# Properties predicted by machine learning for real and hypothetical materials

formula	symmetry	theory	formation energy [eV/atom]
Sc₂MnC₂	#136	ML-r2SCAN	-0.49
Ca₃Mg₄CrRu₂Pb₃	#139	ML-r2SCAN	-0.23
CaCu4Au	P1	ML-r2SCAN	-0.20
LiBa₂PaS₅	#36	ML-r2SCANh	-2.14
Na₂PdO₂	#36	ML-HSE06+D3	-1.22
Zr₆Mn₆Zn₃Pd₂Rh₈	#139	ML-r2SCAN	-0.66
V₄NbN₂	#166	ML-r2SCAN	-0.87
NaGaTe₃	#15	ML-r2SCAN+rVV10	-0.52
Na4ZnP2	R-3m	ML-r2SCAN+rVV10	-0.50
Ti3In4Cu9S17	P4mm	ML-r2SCAN	-0.74
Ti₄NbGa₃N₂	#12	ML-r2SCAN	-1.05
Ag₃In₂AlO₆	#12	ML-r2SCAN	-1.52